Surrogate-model predictions

| crystal | space group | system | theory | association energy (K(Si) (q = -1) + Ni(i) (q = +1) → (K(Si)-Ni(i)) (q = 0), energy cost of separating the pair) [eV] |
|---|---|---|---|---|
| ZrSiO4 | I41/amd | K on Si's site next to interstitial Ni | ML-predicted HSE06 | 2.79 |